Rough figures, taken from calculations and perturbed at random.

Based on approximate r²SCAN, the lowest energy found relative to the nearest pair (charge -2, 4.4 Å apart) for nitrogen on the oxygen site neighboring yttrium on the zirconium site in monoclinic ZrO2 is estimated at about -0.23 eV.
For silicon on the gallium site neighboring tin on the indium site in ZnGaInO4 (P2/m, #10, modeled as an ordered alloy), the approximate r²SCAN lowest energy found relative to the nearest pair (charge +2, 4.9 Å apart) is -0.18 eV.
We consider Ca on Hf's site next to F on O's site in monoclinic HfO2 (P21/c), for which the approximate r²SCAN lowest energy found relative to the nearest pair (charge -1, 4.77 Å apart) is 0.56 eV.
The predicted lowest energy found relative to the nearest pair (charge 0, 4.91 Å apart) for calcium on the zirconium site neighboring an oxygen vacancy defect in m-ZrO2, using approximate r²SCAN, is about 0.8 eV.
If approximate r²SCAN is used for Ta on Sn's site next to a vacancy of Sn in rutile SnO2 (P42/mnm) (remark: Ta_Sn–v_Sn can rearrange into a lower defect), the resulting lowest energy found relative to the nearest pair (charge -3, 4.76 Å apart) is about 1.95 eV.
For reference, the approximate r²SCAN lowest energy found relative to the nearest pair (charge 0, 4.91 Å apart) for F on O's site next to Ga on Zr's site in monoclinic ZrO2 (P21/c) is 0.45 eV.
If you need the lowest energy found relative to the nearest pair (charge +3, 4.57 Å apart) for fluorine on the oxygen site neighboring an oxygen vacancy defect in cubic Y2O3, approximate r²SCAN gives about 0.54 eV.
The short answer is that the approximate r²SCAN lowest energy found relative to the nearest pair (charge 0, 3.69 Å apart) for fluorine on the oxygen site neighboring lanthanum on the zirconium site in ordered Hf0.5Zr0.5O2 (Pc, #7, modeled as an ordered alloy) is about 0.37 eV.
Evaluating the lowest energy found relative to the nearest pair (charge 0, 2.99 Å apart) for a boron–nitrogen divacancy in BN (F-43m, #216) with approximate r²SCAN gives 1.83 eV.
In this work, the lowest energy found relative to the nearest pair (charge -2, 3.61 Å apart) for boron on the carbon site neighboring boron on the silicon site in β-SiC at the approximate r²SCAN level is -0.11 eV.
If approximate r²SCAN is used for barium on the hafnium site neighboring an oxygen vacancy defect in monoclinic HfO2 (P21/c, #14), the resulting lowest energy found relative to the nearest pair (charge 0, 3.92 Å apart) is about 2.08 eV.
The table lists the approximate r²SCAN lowest energy found relative to the nearest pair (charge +1, 4.5 Å apart) for germanium on the gallium site neighboring scandium on the gallium site in GaN as about 0.01 eV.
Q: What is the approximate r²SCAN lowest energy found relative to the nearest pair (charge +2, 4.03 Å apart) for fluorine on the oxygen site neighboring silicon on the indium site in bixbyite In2O3? A: about 0.6 eV.
What does approximate r²SCAN give for the lowest energy found relative to the nearest pair (charge +2, 4.52 Å apart) of S on Si's site next to Sn on Si's site in diamond cubic Si (Fd-3m)? 0.59 eV.
For molybdenum on the tungsten site neighboring a sulfur vacancy defect in 2H-WS2 (P63/mmc, #194), we find the approximate r²SCAN lowest energy found relative to the nearest pair (charge 0, 3.96 Å apart) to be about 0.03 eV.
